Estimates, from a fitted model

compound | ML-estimated highest phonon frequency ω_max [cm⁻¹]
WRe₂: 193
Ca₂AuSbO₆: 708
RbTlO₂: 434
AuC2Tm: 1420
Pt₀.₂Ag₀.₈I: 166
Rb₂TiF₆: 636
K₂Si₆Pd₂O₁₅: 1144
Ta₂Nb₃Cd₄: 252
Sr₂YPO₆: 947
SmGa₁₂: 237
CoH₂Br₂O: 2152
Y(SH)₃: 2442
Sn₃Te₂I₂: 144
BeAl1.9917Cr0.0064Bi0.0003Fe0.0016O4: 896
I4/mcm CsP₃: 598
Rb₂LiScCl₆: 333
PrB2O2: 1308
Ti₃InC₂: 658
YbGaO₃: 696
MgSi0.9C0.1N2: 1167
Co₀.₀₇Cu₀.₉₃Sr₂O₄: 613
SrAsH₅O₆: 2751
MnVTe₂: 233
LaO: 304